Surrogate-model predictions

compound & method & remark & work of interfacial separation [J/m²] \\
\hline
P63/m Ba4Ta2O9(0001) on I41/amd CaCrO4(110) & estimated r2SCAN+rVV10 & - & 0.73 \\
hexagonal TaSi$_2$ (0001) grown on rhombohedral RbSmSe$_2$ (0001) & estimated r2SCAN+rVV10 & this method failed a lab check: work of separation & 0.34 \\
Fd-3m YPt2(100) on Fm-3m HoTe(100) & estimated r2SCAN+rVV10 & - & 2 \\
L12 VRh$_3$ (100) grown on cubic TiC (100) & estimated r2SCAN+rVV10 & - & 4.08 \\